Estimates from a network trained on simulations for possibly hypothetical materials (not simulated directly)

V8La13Ba3B24C19 [#65] was studied in ML-DFT (r2SCAN), where its K0 equals 123 GPa. Within ML-DFT (r2SCAN), Li2IBr·2H2O [#25] is found to have an ε(0) of 5.71. ZnO3 [Imm2] was studied in ML-hybrid DFT (HSE06), where its electronic dielectric constant equals 3.00. the ML PbI2/Ag(111) interface was studied in ML-r²SCAN+rVV10 with HSE06 band edges (remark: this method failed a lab check), where its n-type SBH equals -0.25 eV. CaZnNI [Pbca] was studied in ML-r²SCAN+rVV10, where its ΔEf equals -1.02 eV atom⁻¹. CNiGa5 [#123] was studied in ML-DFT (r2SCAN), where its estimated E_gap equals 0.00 eV. Within ML-DFT (r2SCAN), the Ru_Hf–Hf_Ru double antisite in Ru12Hf2P7 [#174] (charge: 0) is found to have an antisite pair formation energy (nearby sites) of 2.60 eV. Mo2WN3 [#8] was studied in ML-DFT (r2SCAN), where its average linear thermal expansion coefficient at 300 K equals 4.8 ppm/°C. Mg_Y in GaYO3 [#62] (in the growth environment that most promotes this defect) was studied in ML-r²SCAN with HSE06 band edges (remark: further charges may be stable), where its formation energy (EF = Eg/2) equals 0.51 eV. TaGaPbO5 [#15] (temperature: 300) was studied in ML-DFT (r2SCAN), where its κL (avg., isotopically pure, 300 K, r2SCAN-BTE) equals 2.09 W/m·K. Within ML-DFT (r2SCAN), amorphous Cu30Ge28La21Zr21 oxide (remark: a learned potential made the glass) is found to have a static dielectric constant of 16.5. Y3LaN4 [#13] was studied in ML-DFT (r2SCAN), where its ε(0) equals 119. Within ML-DFT (r2SCAN), the (013) surface of W3CsB4 [#25] is found to have an E_surf of 0.78 J/m². A single tin impurity atom in fcc aluminum was studied in ML-DFT (r2SCAN), where its ΔH_sol (elemental solute reference) equals 1.14 eV. Within ML-DFT (r2SCAN), Ni2Li2Si [#166] is found to have a K0 of 92 GPa. amorphous B55Fe29H16 at 2.461 g/cm³ was studied in ML-r²SCAN+rVV10 (remark: a learned potential made the glass), where its formation energy equals 0.23 eV atom⁻¹. Within ML-G0W0 with spin-orbit coupling, Ge9As4P8 [#121] is found to have an estimated E_gap of 1.09 eV. Within ML-r²SCAN+rVV10 with HSE06 band edges, a C(100) [Fd-3m]/SrZrO3(001) [Pnma] stack, coincidence cell 3 is found to have an Ev(C) - Ev(SrZrO3) of 2.79 eV. Within ML-DFT (r2SCAN), Y4As2PS [#10] (remark: without LO-TO splitting) is found to have a highest optical phonon frequency at Γ of 278 cm^-1. Within ML-r²SCAN+rVV10, AuSr2Si [#63] is found to have a K0 of 42.6 GPa. Within ML-r²SCAN with HSE06's shift, amorphous Si33.89Nb1.88B1.51Ba0.38O36.78N25.56 (remark: a learned potential made the glass; this method failed a lab check) is found to have an estimated E_Tauc of 3.85 eV. The (11-1) surface of monoclinic cadmium tellurite (from the bulk band edges) was studied in ML-hybrid DFT (HSE06), where its valence band maximum below the vacuum level equals 7.01 eV. Within ML-r²SCAN+rVV10, Zn(0001) deposited on ZnTiO3(0001) (remark: this method failed a lab check) is found to have a work of separation W_sep of 0.81 J/m². VNbTa14 [#65] was studied in ML-DFT (r2SCAN), where its ΔEf equals 0.02 eV atom⁻¹. Within ML-r²SCAN+rVV10, AgAlCs6Te6O5 [#1] is found to have a hole eff. mass of 2.48 mₑ. Ir(001) deposited on β-gallia-type Ga2O3(010) was studied in ML-r²SCAN+rVV10 with HSE06 band edges, where its n-type SBH equals 1.25 eV. Within ML-DFT (r2SCAN), the (010) surface of Hf3Lu2O7S2 [#57] is found to have a valence band maximum below the vacuum level of 6.67 eV. CrW3V2 [#65] was studied in ML-DFT (r2SCAN), where its K0 equals 268 GPa. Within ML-DFT (r2SCAN), amorphous Ba-Si-P-O (cation ratio Ba:Si:P = 67:24:9) (remark: a learned potential made the glass) is found to have a static dielectric constant of 13.3. R-3c IrF3(01-12) on Cmce KO(111) was studied in ML-r²SCAN+rVV10 with HSE06 band edges, where its Ev(IrF3) - Ev(KO) equals -0.63 eV. Within an ML model of a learned potential, amorphous germanium-antimony-tellurium-selenium (27 at.% Ge, 7 at.% Sb, 12 at.% Te and 54 at.% Se) is found to have a mass density ρm of 4.46 g cm⁻³. Sm3Si2B12 [#65] was studied in ML-DFT (r2SCAN), where its shear modulus G equals 113 GPa.